Surrogate-model predictions (not simulated directly).

According to ML-DFT (r2SCAN), cubic BiSnIr in F-43m, #216 has a plasma frequency of 5.38 eV. At the ML-HSE06 + SOC level, the Si0.78125Ge0.125Sn0.09375/Si0.6875Ge0.1875Sn0.125 interface (substrate: Ge0.9Sn0.1(001)) (remark: this method failed a lab check) shows a hole barrier from the first layer into the second of -0.05 eV.